Surrogate-model predictions for materials that may not exist (not calculations).

[an ML model of a dielectric-dependent hybrid+SOC] AgTaO3/Ba0.5Pb0.5Hf0.25Ge0.75O3 on BiScO3(001) (remark: this method failed a lab check): conduction band offset (Ba0.5Pb0.5Hf0.25Ge0.75O3 relative to AgTaO3) = -0.2 eV
[an ML model of a dielectric-dependent hybrid+SOC] β-Ga2O3/β-In0.5Ga1.5O3 on β-AlGaO3(001) (remark: this method failed a lab check): conduction band offset (β-In0.5Ga1.5O3 relative to β-Ga2O3) = -0.5 eV
[an ML model of a dielectric-dependent hybrid+SOC] CaHfO3/NaTaO3 on BaTiO3(001) (remark: this method failed a lab check): conduction band offset (NaTaO3 relative to CaHfO3) = -2.3 eV
[an ML model of a dielectric-dependent hybrid+SOC] SrZrO3/SrZrxSn1−xO3 (x = 0.5) heterojunction grown on KTaO3(001) (remark: this method failed a lab check): conduction band offset (SrZr0.5Sn0.5O3 relative to SrZrO3) = 0.8 eV
[an ML model of a dielectric-dependent hybrid+SOC] LaYO3/NaSbO3 heterojunction grown on SrTiO3(001) (remark: this method failed a lab check): conduction band offset (NaSbO3 relative to LaYO3) = -4.0 eV
[an ML model of a dielectric-dependent hybrid+SOC] BaHf0.5Ti0.5O3/KTaO3 on PrScO3(001) (remark: this method failed a lab check): conduction band offset (KTaO3 relative to BaHf0.5Ti0.5O3) = -0.6 eV
[an ML model of a dielectric-dependent hybrid+SOC] β-Al0.75In0.5Ga0.75O3/β-(AlxGa1−x)2O3 (x = 0.625) heterojunction grown on β-Ga2O3(−201) (remark: this method failed a lab check): conduction band offset (β-Al1.25Ga0.75O3 relative to β-Al0.75In0.5Ga0.75O3) = 0.8 eV
[an ML model of a dielectric-dependent hybrid+SOC] BaxCa1−xHfO3 (x = 0.5)/SrSnO3 heterojunction grown on SrTiO3(001) (remark: this method failed a lab check): conduction band offset (SrSnO3 relative to Ba0.5Ca0.5HfO3) = -1.7 eV
[an ML model of a dielectric-dependent hybrid+SOC] Sr0.5Pb0.5Hf0.5Ti0.5O3/CaHfO3 heterojunction grown on PrScO3(001) (remark: this method failed a lab check): conduction band offset (CaHfO3 relative to Sr0.5Pb0.5Hf0.5Ti0.5O3) = 2.0 eV
[an ML model of a dielectric-dependent hybrid+SOC] β-(InxGa1−x)2O3 (x = 0.25)/β-AlGaO3 heterojunction grown on β-Al0.25Ga1.75O3(010) (remark: this method failed a lab check): conduction band offset (β-AlGaO3 relative to β-In0.5Ga1.5O3) = 1.6 eV
[an ML model of a dielectric-dependent hybrid+SOC] KTaO3/LaLuO3 heterojunction grown on NdGaO3(001) (remark: this method failed a lab check): conduction band offset (LaLuO3 relative to KTaO3) = 3.3 eV
[an ML model of a dielectric-dependent hybrid+SOC] β-(AlxGa1−x)2O3 (x = 0.375)/β-Al0.5In0.25Ga1.25O3 heterojunction grown on β-Al0.5In0.5GaO3(−201) (remark: this method failed a lab check): conduction band offset (β-Al0.5In0.25Ga1.25O3 relative to β-Al0.75Ga1.25O3) = -0.2 eV
[an ML model of a dielectric-dependent hybrid+SOC] LaAl0.75Sc0.25O3/SrSnO3 on SrTi0.75Ge0.25O3(001) (remark: this method failed a lab check): conduction band offset (SrSnO3 relative to LaAl0.75Sc0.25O3) = -2.1 eV
[an ML model of a dielectric-dependent hybrid+SOC] SrxCa1−xTiO3 (x = 0.5)/CaSnO3 heterojunction grown on SrTiO3(001) (remark: this method failed a lab check): conduction band offset (CaSnO3 relative to Sr0.5Ca0.5TiO3) = 0.6 eV
[an ML model of a dielectric-dependent hybrid+SOC] PbTiO3/NaNbO3 heterojunction grown on SrTiO3(001) (remark: this method failed a lab check): conduction band offset (NaNbO3 relative to PbTiO3) = -0.2 eV
[an ML model of a dielectric-dependent hybrid+SOC] KTa0.5Nb0.5O3/Ca0.5Pb0.5SnO3 on KTa0.25Nb0.75O3(001) (remark: this method failed a lab check): conduction band offset (Ca0.5Pb0.5SnO3 relative to KTa0.5Nb0.5O3) = 0.8 eV
[an ML model of a dielectric-dependent hybrid+SOC] SrHfxGe1−xO3 (x = 0.25)/LaGaO3 heterojunction grown on PbTiO3(001) (remark: this method failed a lab check): conduction band offset (LaGaO3 relative to SrHf0.25Ge0.75O3) = 1.1 eV
[an ML model of a dielectric-dependent hybrid+SOC] AgNbO3/KxNa1−xTaO3 (x = 0.5) heterojunction grown on SrTiO3(001) (remark: this method failed a lab check): conduction band offset (K0.5Na0.5TaO3 relative to AgNbO3) = 0.8 eV
[an ML model of a dielectric-dependent hybrid+SOC] NaTaO3/YInO3 heterojunction grown on La0.5Bi0.5Al0.25Sc0.75O3(001) (remark: this method failed a lab check): conduction band offset (YInO3 relative to NaTaO3) = 1.0 eV
[an ML model of a dielectric-dependent hybrid+SOC] NaTaO3/CaxPb1−xSnO3 (x = 0.5) heterojunction grown on GdScO3(001) (remark: this method failed a lab check): conduction band offset (Ca0.5Pb0.5SnO3 relative to NaTaO3) = 0.2 eV
[an ML model of a dielectric-dependent hybrid+SOC] CaZrO3/SrZrxTi1−xO3 (x = 0.25) heterojunction grown on BaSnO3(001) (remark: this method failed a lab check): conduction band offset (SrZr0.25Ti0.75O3 relative to CaZrO3) = -1.9 eV
[an ML model of a dielectric-dependent hybrid+SOC] BaxPb1−xSnO3 (x = 0.5)/AgSbO3 heterojunction grown on SrTiO3(001) (remark: this method failed a lab check): conduction band offset (AgSbO3 relative to Ba0.5Pb0.5SnO3) = -1.9 eV
[an ML model of a dielectric-dependent hybrid+SOC] β-Al1.25In0.5Ga0.25O3/β-Al1.25Ga0.75O3 on β-Ga2O3(−201) (remark: this method failed a lab check): conduction band offset (β-Al1.25Ga0.75O3 relative to β-Al1.25In0.5Ga0.25O3) = 0.4 eV
[an ML model of a dielectric-dependent hybrid+SOC] SrHfxTi1−xO3 (x = 0.5)/SrTiO3 heterojunction grown on YGaO3(001) (remark: this method failed a lab check): conduction band offset (SrTiO3 relative to SrHf0.5Ti0.5O3) = -0.8 eV